ML-r2SCAN meta-GGA gives La2Cr2Si2C in P-3m1 a shear modulus of 56 GPa.
ML-DFT (PBEsol) gives Nb2Ge in P-3m1 a shear modulus of 82 GPa.
ML-r2SCAN+rVV10 predicts that tetragonal Mg$_2$ZrBe$_2$N$_4$ in P4/nbm has a shear modulus of 95 GPa.
ML-r2SCAN meta-GGA predicts that rhombohedral Ca$_3$SnSe$_4$ in R$\bar{3}$m has a shear modulus of 32.8 GPa.
ML-r2SCAN meta-GGA gives orthorhombic LuZr$_3$TaP$_2$O$_{15}$ in P2$_1$2$_1$2$_1$ a shear modulus of 60 GPa.
ML-r2SCAN+rVV10 predicts that monoclinic C$_4$H$_6$CuN$_6$Li$_2$O$_4$ in P2/c has a shear modulus of 12.7 GPa.
ML-r2SCAN meta-GGA predicts that BaCu2GeS4 in I-42m has a shear modulus of 25.0 GPa.
ML-r2SCAN meta-GGA predicts that Ta3Ti15Ni4Ir2 in Immm has a shear modulus of 76 GPa.
ML-DFT (PBEsol) gives cubic Ba$_3$ZrZn$_4$Si$_3$ in I$\bar{4}$3m a shear modulus of 28.8 GPa.
ML-r2SCAN meta-GGA gives rhombohedral Ba$_2$Pd$_3$In in R$\bar{3}$m a shear modulus of 19.9 GPa.
ML-r2SCAN+rVV10 gives orthorhombic zirconium nitride chloride (ZrNCl) in Pmmn a shear modulus of 31.1 GPa.
ML-r2SCAN meta-GGA gives trigonal BaScPuO$_6$ in P$\bar{3}$1c a shear modulus of 33.7 GPa.
ML-r2SCAN meta-GGA predicts that monoclinic Na$_2$As$_5$ in C2/m has a shear modulus of 11.4 GPa.
ML-r2SCAN meta-GGA gives Ho3Ga5O12 in Ia-3d a shear modulus of 91 GPa.
ML-r2SCAN meta-GGA predicts that orthorhombic CaBi$_5$O$_7$F$_3$ in Cmc2$_1$ has a shear modulus of 23.8 GPa.
ML-r2SCAN meta-GGA gives cubic MnPtCuGa in F$\bar{4}$3m a shear modulus of 29.5 GPa.